Machine-learning estimates (not calculations):

crystal; space group; system; theory; remark; result
Fe2KO8RbSi2; P21; neutral potassium-site vacancy, μ_K at the K-rich limit; ML-r2SCAN+U; -; formation energy E_f 5.48 eV
HfPd3 contact to AlGaN2(000-1); -; -; ML-r2SCAN with HSE06 band edges; this method failed a lab check; φ_Bn 2.16 eV
amorphous As21Ge24Ga11S44; -; -; ML-r2SCAN+D3; a learned potential made the glass; estimated bandgap energy with band tails omitted 1.67 eV
Br4CsIn; R-3m; -; ML-DD-r2SCANH with spin-orbit coupling; -; estimated band gap E_g 5.35 eV
Ga–Se–S glass (25 at.% Ga, 30 at.% Se and 45 at.% S); -; -; ML-r2SCAN+D3; a learned potential made the glass; estimated bandgap energy with band tails omitted 1.50 eV
NiSi contact to AlGaN2(10-10); -; -; ML-r2SCAN with HSE06 band edges; this method failed a lab check; φ_Bn 1.60 eV
B6Ba3Ge2O16; P-1; neutral germanium-site vacancy, μ_Ge at the Ge-rich limit; ML-r²SCAN; -; formation energy E_f 9.02 eV
ErBi contact to Cd2SeTe(001); -; -; ML-r2SCAN with HSE06 band edges; "this method failed a lab check; 4f levels left out"; φ_Bn -0.17 eV
tantalum aluminum barium oxide glass (Al/(Ta+Al+Ba) = 0.39, Ba/(Ta+Al+Ba) = 0.15); -; -; ML-r2SCAN+rVV10; a learned potential made the glass; E_form -3.17 eV/atom
LiNi4Th; F-43m; -; ML-r²SCAN; -; estimated band gap E_g 0.00 eV
As2Ru2Sr(001) surface; I4/mmm; -; ML-r²SCAN; -; γ_surf 0.70 J m-2
Mg2NbO6Tl(210) surface; Fm-3m; -; ML-r²SCAN; -; valence band maximum below the vacuum level 6.39 eV
ORh3(100) surface; Pmma; -; ML-r²SCAN; -; work function φ 5.29 eV
Cu2ZnGeTe4(001) [I-4] on BaS(100) [Fm-3m]; -; -; ML-r2SCAN+rVV10 with HSE06 band edges; -; VBM of Cu2ZnGeTe4 relative to BaS 1.47 eV
BrMgTe; P2/m; -; ML-r2SCAN+rVV10; -; enthalpy of formation -1.16 eV/atom
Al5Au4Zn2; I4/m; -; ML-r2SCAN, quasi-harmonic to first order; -; direction-averaged linear expansion coefficient α_L(300 K) computed with the r2SCAN functional 14.0 ppm/°C